LiIn(SO4)2 (P21/c) was studied in ML-r2SCAN shifted to the HSE06 gap, where its V_d equals 71.

Within ML-r2SCAN+U shifted to the HSE06 gap, YInWO6 (P-31c) is found to have a V_d of 24.0.

KFO4 (Pnma) was studied in ML-r2SCAN shifted to the HSE06 gap, where its V_d equals 41.7.

C₁₂H₁₂AgP₃O₃Se (P1̄) was studied in ML-r2SCAN+rVV10 shifted to the HSE06 gap, where its V_d equals 20.1.